ML-r2SCAN on a learned potential's paths gives vanadium hopping between interstitial positions in ZnV2O6 [C2/c] (ion charge: 2, path: the easiest) a migration barrier of 1.2 eV.
ML-r2SCAN on a learned potential's paths gives La migration by the interstitial mechanism in La5In2 [Ibam] (path: the easiest) a migration barrier of 0.2 eV.
ML-HSE06 on a learned potential's paths predicts that zinc vacancy hopping in Zn(N3)2 [Fddd] (ion charge: 2, path: the easiest) has a migration barrier of 1.2 eV.
ML-r2SCAN on a learned potential's paths predicts that aluminum vacancy hopping in VAl3 [Pm-3m] (path: the easiest) has a migration barrier of 0.8 eV.